Estimates, from a fitted model

# ML-estimated band gap [electron volts]
Cs2InW2Se4 1.8
V0.99W0.01O2 0.58
NaP0.99Pb0.01N2 5.0
Sn0.1Co0.9O2 1.1
Ta3FeS10 0.9
Sr3CoO4 2.5
CsTi0.41W1.59O6 3.4
BPb6Br0.75Cl0.25O7 2.9
orthorhombic CaZrO1.54S1.46 (Pnma, no. 62) 3.0
Ag3TaS4 2.6
Cl3O9Y 7.1
SmFe2YO6 1.9
GaNb2Rb17Cs6As12 1.0
Zr0.57Ti0.43SnSe3 0.78
La0.4Ga1.6Co2Se2O3 1.7
Be0.6Zn0.4Al2O4 (Pnma) 7.6
Bi9Se5.6Te0.4O7.5 0.78
YLiSiS4 3.6
CuB4PHO9 3.4
V2K3Te11As 0.64
Fe2Ag6S5 1.1
P1.985Ni0.015S3 2.8
Mg5Cs2Sb4 1.2
Sr2MnSn2Se6O 1.9